Estimated by a model fitted to DFT

1. 3C-SiC, selenium–aluminum defect pair (Se(C)–Al(Si)): ML-predicted HSE binding energy of the complex for Al(Si)′ + Se(C)^•• → (Al(Si)–Se(C))^• (positive if bound) 1.32 eV
2. monoclinic HfO2 in P21/c, Nb on Hf's site next to interstitial Li: ML-predicted HSE binding energy of the complex for Nb(Hf)^• + Li(i)^• → (Nb(Hf)–Li(i))^•• (positive if bound) -0.09 eV
3. monoclinic ZrO2 in P21/c, monoclinic, beryllium–silicon defect pair (Be(i)–Si(Zr)): ML-estimated HSE binding energy of the complex for Si(Zr)′′ + Be(i)^× → (Si(Zr)–Be(i))′′ (positive if bound) 1.32 eV
4. θ-Al2O3 in C2/m, monoclinic, diffusion of the C(O)-V(O) complex, q=+2: ML-estimated r²SCAN migration barrier 2.67 eV